A machine-learned model estimated all of the following values to approximate the stated functional; they are not calculations or measurements. Some random noise has been added.

Note that the ML-predicted HSE binding energy (energy cost of separating the pair) for neutral defects for the Sn(B)-W(i) complex in hexagonal boron nitride is about 1.91 eV.
According to ML-predicted HSE, the complex binding energy (neutral defects, positive = bound) for a pair made of antimony substituting for fluorine and zirconium substituting for calcium in CaF₂ (Fm3̄m) equals about 3.2 eV.
Checked the ML-predicted HSE pair binding energy for the nearest-neighbour configuration of one boron atom in place of a host Mo atom and bismuth occupying one S site in 1L MoS<sub>2</sub> (remark: all defects neutral) and got 1.4 eV.
The ML-predicted HSE result for the binding energy of the complex (neutral pair from neutral constituents, positive means attraction) of an aluminum–tungsten defect pair (Al_{i}–W_{i}) in 3C-SiC is about 2.3 eV.
Note that the ML-predicted HSE E_bind for neutral pair from neutral constituents (> 0 is attractive) for a complex of a Ru interstitial defect and H on the O site in α-tin monoxide (P4/nmm, no. 129) is 1.29 eV.
Within the ML-predicted HSE approximation, the complex binding energy (> 0 is attractive) for neutral pair from neutral constituents for Sn on Si's site next to interstitial C in HfSiO4 (I41/amd) takes the value 1.1 eV.
The predicted association energy for neutral pair from neutral constituents (positive means attraction) for Br on S's site next to interstitial Cu in zinc-blende ZnS (F-43m), using ML-predicted HSE, is about 0.3 eV.
ML-predicted HSE | a defect pair of substitutional Ge on the Sn site and an O vacancy (GeSn–VO) in α-tin monoxide (P4/nmm, tetragonal) | Eb for neutral defects (positive if bound) | 0.8 eV
